# Approximate values from a learned model (not calculations)

Crystal & Symmetry & System & Theory & Diffusion barrier [eV] \\
\hline
Y8Sc18AlN27 & #156 & interstitial Al diffusion, ion charge: 2, path: the easiest & ML-r2SCAN on a learned potential's paths & 1.56 \\
ZnGa2Se4 & #227 & Zn vacancy diffusion, ion charge: 2, path: the easiest & ML-r2SCAN on a learned potential's paths & 0.92 \\
Al2GeO4 & #40 & Al vacancy diffusion, ion charge: 2, path: the easiest & ML-r2SCAN on a learned potential's paths & 1.46 \\
Ni7MnO8 & #225 & Mn vacancy diffusion, ion charge: 2, path: the easiest & ML-HSE06 on a learned potential's paths & 1.94 \\